# Neural-network predictions for real and hypothetical materials (not simulated directly)

[ML-r²SCAN+rVV10] Ba (110) deposited on Mg-terminated KMgF3 (001) (remark: this method failed a lab check): metal–substrate work of adhesion Wa (not exceeding 2σ_metal) = 0.45 J m-2